Surrogate-model predictions

ML-r2SCAN+rVV10 gives Fm-3m HfC(100) on Fm-3m PrH2(110) a work of separation per unit area of 1.47 J/m².

ML-r2SCAN+rVV10 gives NbSi2 (10-11)/MnTe (10-10) (remark: this method failed a lab check: work of separation) a work of separation per unit area of 1.27 J/m².